crystal	symmetry	method	elastic constant (C33) [GPa]
LaDyAs2Pd	P-3	ML-r2SCAN	128
As1 In2 Pd9	P4/mmm, tetragonal	ML-r2SCAN	195
Ba5Sc8Ga2Cu2Pd4Au4	C2/m	ML-r2SCAN	76
Zr3Ir3C4Cl9	Cmcm	ML-r2SCAN	116
ScH10C8O5	Pmn21	ML-r2SCAN	30
Ac2 Co1 O5	P1, triclinic	ML-r2SCAN+U	150
O4 Ti1 V1	P2/c, monoclinic	ML-r2SCAN+U	408
Hf1 Rh6 Zr5	P-1, triclinic	ML-r2SCAN	236
Mg8Ag3Se6S8	C2/m	ML-r2SCAN+rVV10	103
Ba5 F2 Nb1 Se4	Amm2, orthorhombic	ML-r2SCAN	62
Al4 As2 In1 Sb3	R3m, rhombohedral	ML-r2SCAN	112
Al1 Te3 V2	Amm2, orthorhombic	ML-r2SCAN	75